Estimates for ideal, clean interfaces

1. chalcopyrite CuInTe2 (110) with a cubic CuI (110) overlayer: ML-r2SCAN+rVV10 work of separation 0.67 J/m²
2. α-MoB-type MoB (112)–Ir (001) interface: ML-r2SCAN+rVV10 (remark: this method has passed no lab check, and failed one on pairs that react) work of separation 5.31 J/m²
3. hexagonal GaN (10-10) with a cubic HfW2 (111) overlayer: ML-r2SCAN+rVV10 (remark: this method failed a lab check: work of separation) work of separation 3.61 J/m²
4. Al2O3 (100) (β-gallia type)–Rh (111) interface: ML-r2SCAN+rVV10 (remark: this method failed a lab check: a work of adhesion's change between two substrates) work of separation 0.79 J/m²
5. tetragonal MnF2 (110) with a cubic RbBr (110) overlayer: ML-r2SCAN+rVV10 work of separation 0.43 J/m²
6. orthorhombic CuSbS2 (001) with a rhombohedral RbLaS2 (10-14) overlayer: ML-r2SCAN+rVV10 work of separation 0.52 J/m²
7. A15 Nb3Au (110) with an orthorhombic BaPd (010) overlayer: ML-r2SCAN+rVV10 work of separation 1.67 J/m²
8. cubic LaNi2 (100) with a hexagonal BaAg5 (11-21) overlayer: ML-r2SCAN+rVV10 work of separation 2.29 J/m²
9. rhombohedral KDyS2 (0001) with a face-centered cubic Au (111) overlayer: ML-r2SCAN+rVV10 (remark: this method failed a lab check: work of separation) work of separation 0.39 J/m²
10. trigonal SrMg2N2 (0001) with a cubic Mo3Ge (111) overlayer: ML-r2SCAN+rVV10 (remark: this method failed a lab check: work of separation) work of separation 2.72 J/m²
11. Fm-3m LaMg3(100) on I-42d CaGeN2(001): ML-r2SCAN+rVV10 (remark: this method failed a lab check: work of separation) work of separation 2.68 J/m²
12. Hf-terminated aluminium diboride-type HfB2 (0001)–Tl (0001) interface: ML-r2SCAN+rVV10 (remark: this method has passed no lab check, and failed one on pairs that react) work of separation 2.36 J/m²
13. Pm-3m PrCd(100) on Fd-3m LiZn(111): ML-r2SCAN+rVV10 work of separation 1.5 J/m²
14. Fm-3m Ni(100) on P21/m NbSe3(001): ML-r2SCAN+rVV10 work of separation 2.35 J/m²
15. anti-CdI2-type Nb2C (01−12)–Pt (001) interface: ML-r2SCAN+rVV10 (remark: this method has passed no lab check, and failed one on pairs that react) work of separation 4.96 J/m²
16. CsCl-type YAg (111) with a hexagonal NiAs (10-10) overlayer: ML-r2SCAN+rVV10 work of separation 3.05 J/m²
17. R-3m Bi2Te2S(0001) on I41/amd CaCrO4(100): ML-r2SCAN+rVV10 work of separation 0.29 J/m²
18. hexagonal LaCu2 (0001) with a tetragonal TaO2 (100) overlayer: ML-r2SCAN+rVV10 work of separation 1.55 J/m²
19. bct In (001) with a hexagonal Ru (10-10) overlayer: ML-r2SCAN+rVV10 work of separation 3.12 J/m²
20. tetragonal BaWO4 (001) with an orthorhombic ZrPtGe (100) overlayer: ML-r2SCAN+rVV10 (remark: this method failed a lab check: work of separation) work of separation 1.65 J/m²
21. corundum-type Cr2O3 (0001) with a hexagonal AgCoO2 (0001) overlayer: ML-r2SCAN+rVV10 work of separation 1.84 J/m²
22. Fd-3m LiGa(100) on I4/mcm CoSn2(101): ML-r2SCAN+rVV10 work of separation 1.26 J/m²
23. cubic TmAu (100) with an orthorhombic TiSi (210) overlayer: ML-r2SCAN+rVV10 work of separation 2.66 J/m²
24. full-Heusler Co2FeAl (111) with a FeB-type ZrGe (010) overlayer: ML-r2SCAN+rVV10 work of separation 3.98 J/m²
25. cuprite Cu2O (110) with a hexagonal WC (10-10) overlayer: ML-r2SCAN+rVV10 (remark: this method failed a lab check: work of separation) work of separation 1.7 J/m²
26. tetragonal Hf2Si (001) with a cubic TiC (100) overlayer: ML-r2SCAN+rVV10 work of separation 3.54 J/m²
27. cubic CdF2 (110) with a cubic KMgF3 (100) overlayer: ML-r2SCAN+rVV10 work of separation 0.91 J/m²
28. FeSi-type CoSi (001)–Cu (001) interface: ML-r2SCAN+rVV10 (remark: this method has passed no lab check, and failed one on pairs that react) work of separation 3.18 J/m²
29. cubic Laves phase ZrW2 (100) with a hexagonal Pt2Si3 (10-10) overlayer: ML-r2SCAN+rVV10 work of separation 4.79 J/m²
30. α-V3S (100) with a cubic MgAu (110) overlayer: ML-r2SCAN+rVV10 work of separation 2.33 J/m²
31. Al(111) on Ta2C(0001) (anti-CdI2 structure): ML-r2SCAN+rVV10 (remark: this method has passed no lab check, and failed one on pairs that react) work of separation 4.05 J/m²
32. cubic BaNbO3 (110) with a tetragonal Pt2Si (101) overlayer: ML-r2SCAN+rVV10 work of separation 1.5 J/m²